Machine-learning estimates, not calculations

Compound, Theory, Remark, Work of separation [J/m²]
R3̄m Y₂C(0001)/Pnnm Pd₂B(010) interface, surrogate r2SCAN+rVV10, -, 3.09
P4/mmm TaRu(101)/Fm3̄m NiO(100) interface, surrogate r2SCAN+rVV10, this method failed a lab check: work of separation, 2.37
I4/mcm Ta₂Si(211)/P6₃/mmc Ti₂GaC(0001) interface, surrogate r2SCAN+rVV10, -, 4.52
Fd-3m LiGa(111) on Fd-3m LuIr2(100), surrogate r2SCAN+rVV10, -, 2.85
P6₃/mmc TaS₂(0001)/Pnma Ca₃SiO(110) interface, surrogate r2SCAN+rVV10, this method failed a lab check: work of separation, 1.73
P2₁/c Pt₅Se₄(001)/Pnma YScO₃(001) interface, surrogate r2SCAN+rVV10, this method failed a lab check: work of separation, 0.92
P4132 Ta3Al2C(110) on P4/mbm Nb3Si2(100), surrogate r2SCAN+rVV10, -, 4.19
P6₃/mmc Mg(0001)/I4₁/a BaWO₄(112) interface, surrogate r2SCAN+rVV10, this method failed a lab check: work of separation, 0.54